Learned estimates of DFT results for known or invented materials (not simulated directly):

With ML-r2SCAN+rVV10, we obtain for BiGeS glass (atomic ratio Bi:Ge:S = 4:71:25) (remark: a learned potential made the glass) an energy of formation of 0.03 eV per atom.
With ML-r2SCAN, we obtain for ScCu<sub>2</sub>Ga deposited on SiGe(110) a γ<sub>int</sub> of 0.26 J/m².
Calculations on dilute-limit Cu incorporation in cubic Mn (Im-3m) with ML-r2SCAN yield an E<sub>sol</sub> relative to the pure solute element of 0.10 eV.
Calculations on crystalline V3HfN4 on amorphous HfO2 with ML-r2SCAN (remark: a learned potential made the glass) yield an unrelaxed work of adhesion of 2.00 J/m².
Calculations on the YGa<sub>2</sub>(0001)/TbZn(111) interface with ML-r2SCAN+rVV10 (remark: this method failed a lab check) yield a work of separation per unit area of 3.07 J/m².
With ML-r2SCAN, we obtain for monoclinic MgCdZnO<sub>3</sub> (P2<sub>1</sub>/m) (remark: without LO-TO splitting) a maximum zone-center phonon frequency (no LO-TO splitting) of 599 cm⁻¹.
With ML-r2SCAN, we obtain for Na3La(CO3)3 (Ama2) a high-frequency dielectric constant of 2.59.
Calculations on Al0.5Ga0.5As0.625Sb0.375/Zn0.1875Mg0.8125S0.3125Se0.4375Te0.25 on MgS(001) with ML-HSE06 + spin-orbit coupling (remark: this method failed a lab check) yield a barrier height for electrons going from Al<sub>0.5</sub>Ga<sub>0.5</sub>As<sub>0.625</sub>Sb<sub>0.375</sub> to Zn<sub>0.1875</sub>Mg<sub>0.8125</sub>S<sub>0.3125</sub>Se<sub>0.4375</sub>Te<sub>0.25</sub> of -0.06 eV.